Neural-network predictions for possibly hypothetical materials

Task: estimate the ML-DFT (r2SCAN) result for AlCa2Cr9Sc2Y (space group P-6m2).
Answer: spin polarisation of current 9 %

Task: estimate the ML-DFT (r2SCAN) result for V4RuPt7 (space group Cmm2).
Answer: spin polarisation of current 0 %

Task: estimate the ML-DFT (r2SCAN) result for Co4GaGe3 (space group R3).
Answer: spin polarisation of current 87 %

Q: What does ML-DFT (r2SCAN) give for TiFePt2Ir2Ga2 (space group P-3)?
A: The spin polarisation of current is 30 %.

Q: What does ML-DFT (r2SCAN) give for CuHfPd2 (space group P4/mmm)?
A: The spin polarisation of current is -2 %.

Task: estimate the ML-DFT (r2SCAN) result for AgMn4Ti5 (space group P4/mmm).
Answer: spin polarisation of current -11 %

Task: estimate the ML-DFT (r2SCAN) result for CeNi3B2 (space group P6/mmm).
Answer: spin polarisation of current -11 %

Task: estimate the ML-DFT (r2SCAN) result for BiCuMo4 (space group P21/m).
Answer: spin polarisation of current 6 %

Task: estimate the ML-DFT (r2SCAN) result for Ir2La5Ni (space group I4/mcm).
Answer: spin polarisation of current -1 %

Q: What does ML-DFT (r2SCAN) give for Mn12Co7CuSb17 (space group Immm)?
A: The spin polarisation of current is 64 %.

Q: What does ML-DFT (r2SCAN) give for Ga4NiSc5 (space group Fmm2)?
A: The spin polarisation of current is 1 %.

Q: What does ML-DFT (r2SCAN) give for FeNb3Sc2 (space group C2/m)?
A: The spin polarisation of current is 4 %.

Q: What does ML-DFT (r2SCAN) give for Mg3MoPd12 (space group P4/mmm)?
A: The spin polarisation of current is 0 %.

Task: estimate the ML-r²SCAN+U result for Cu8As7 (space group I-4m2).
Answer: spin polarisation of current 17 %

Q: What does ML-DFT (r2SCAN) give for NiPd2Pt2 (space group R-3m)?
A: The spin polarisation of current is -3 %.

Q: What does ML-DFT (r2SCAN) give for TiV4W (space group F-43m)?
A: The spin polarisation of current is -4 %.

Task: estimate the ML-DFT (r2SCAN) result for Al4Pd2V (space group R-3m).
Answer: spin polarisation of current -2 %

Task: estimate the ML-DFT (r2SCAN) result for CuDyPdSi2 (space group I-4m2) (remark: 4f moments left out).
Answer: spin polarisation of current 20 %

Task: estimate the ML-DFT (r2SCAN) result for In2Mn3Ni2Ru9 (space group I41/amd).
Answer: spin polarisation of current 8 %

Q: What does ML-DFT (r2SCAN) give for Cu2La2Mg2SrZn (space group P63mc)?
A: The spin polarisation of current is -3 %.

Task: estimate the ML-DFT (r2SCAN) result for Al5MoSi3Ti3 (space group P-4).
Answer: spin polarisation of current -9 %

Q: What does ML-DFT (r2SCAN) give for IrPt2B2 (space group P4/mmm)?
A: The spin polarisation of current is 4 %.

Q: What does ML-DFT (r2SCAN) give for Mo3PdPt3Ru6Sc3 (space group P2)?
A: The spin polarisation of current is 0 %.

Q: What does ML-DFT (r2SCAN) give for AsCdCo2HgNi2Sn (space group R3m)?
A: The spin polarisation of current is 50 %.

Task: estimate the ML-DFT (r2SCAN) result for Ni9Pd2Sc (space group R-3m).
Answer: spin polarisation of current 29 %

Q: What does ML-DFT (r2SCAN) give for Sc2FeGa (space group Amm2)?
A: The spin polarisation of current is 32 %.

Task: estimate the ML-DFT (r2SCAN) result for CeCu2LiP2 (space group P-3m1).
Answer: spin polarisation of current 29 %

Q: What does ML-r²SCAN+U give for O7Ru8 (space group I-4m2)?
A: The spin polarisation of current is -8 %.

Q: What does ML-DFT (r2SCAN) give for F2Mo4RhZr2 (space group Pca21)?
A: The spin polarisation of current is 1 %.

Q: What does ML-DFT (r2SCAN) give for FePt3Si4 (space group I4/mmm)?
A: The spin polarisation of current is 17 %.

Task: estimate the ML-DFT (r2SCAN) result for CuNi7Zn4 (space group P-1).
Answer: spin polarisation of current 50 %

Q: What does ML-DFT (r2SCAN) give for AlNi6Se2 (space group I4mm)?
A: The spin polarisation of current is 13 %.